Machine-learning estimates, not calculations

Q: What does ML-r2SCAN+rVV10 give for hexagonal Ti2InN(0001) on top of monoclinic NbTe2(10-1)?
A: The interfacial work of separation is 2.2 J/m².

Task: estimate the ML-r2SCAN+rVV10 result for Si-ended Ti3SiC2(0001) covered by Ti(0001) (remark: this method has passed no lab check, and failed one on pairs that react).
Answer: interfacial work of separation 4.74 J/m²